Estimates, from a fitted model

Table. ML-estimated formation energy [eV per atom].
Co<sub>0.95</sub>Ba<sub>0.05</sub>F<sub>2</sub> = -2.4
Al<sub>6</sub>O<sub>16</sub>SeSr<sub>4</sub> = -3.1
PdPb4 = -0.14
LaCu = -0.15
Mn2HfO4 = -2.8
K6BaLiB2H15 = -0.42
LaAl0.19Ni4.81 = -0.28
Al4AgAsO9 = -2.7
GaHo<sub>2</sub> = -0.56
EuMoO4 = -2.8
Gd<sub>2</sub>S<sub>5</sub> = -1.7
HfO<sub>5</sub>PrTm = -3.8
ClH<sub>2</sub>ORb = -1.5
Ga<sub>0.4</sub>Hf<sub>0.6</sub>H<sub>2</sub> = -0.32
Cs<sub>6</sub>Se<sub>4</sub>Sn = -1.2
CeNiO3 = -2.7
FeIRu<sub>2</sub> = 0.00
I<sub>4</sub>Zr = -1.0
SnH4O4 = -1.3
Eu<sub>4</sub>As<sub>1.3</sub>Sb<sub>1.3</sub> = -1.4
Nd<sub>2</sub>O<sub>7</sub>Re<sub>2</sub> = -2.7
O<sub>23</sub>Pb<sub>3</sub>Ti<sub>6</sub>V<sub>2</sub> = -2.5
GeC = 0.12
O<sub>7</sub>Se<sub>3</sub>Si<sub>2</sub>Yb<sub>4</sub> = -3.0
Br<sub>4</sub>Rb<sub>2</sub>Te = -1.3
In<sub>3</sub>Mn<sub>7</sub> = -0.04
AlCd = 0.04
Sc3Si11 = -0.34
V<sub>0.1</sub>Co<sub>0.9</sub>O<sub>2</sub> (P4<sub>2</sub>/mnm, no. 136) = -1.2
Cu<sub>5</sub>Pb<sub>3</sub> = 0.08
LaS<sub>3</sub>Sc = -2.4
GdO = -3.1